Surrogate-model predictions

Fm-3m Th(111)/P63/mmc NiSb(10-10) stack; ML-r2SCAN+rVV10; work of separation: 2.51 J m⁻²
Fd-3m LaMg2(111)/Cmcm HfSi2(010) stack; ML-r2SCAN+rVV10; work of separation: 2.65 J m⁻²
P-62m NaO(0001)/6H SiC(0001)A stack; ML-r2SCAN+rVV10; work of separation: 2.02 J m⁻²
P63mc MgTe(10-10) on Fm-3m LiBr(100); ML-r2SCAN+rVV10; work of separation: 0.36 J m⁻²
Fm-3m Ir(100)/I4/m Ba2CaWO6(110) stack; ML-r2SCAN+rVV10 (remark: this method failed a lab check: work of separation); work of separation: 1.77 J m⁻²
R-3m LiPb(10-11)/Fd-3m ScNi2(100) stack; ML-r2SCAN+rVV10; work of separation: 2.19 J m⁻²
Pnma NiGe(101)/Pm-3m HoMg(110) stack; ML-r2SCAN+rVV10; work of separation: 2.88 J m⁻²
Pm-3m TbZn(111)/P63/mmc WSe2(0001) stack; ML-r2SCAN+rVV10 (remark: this method failed a lab check: work of separation); work of separation: 1.4 J m⁻²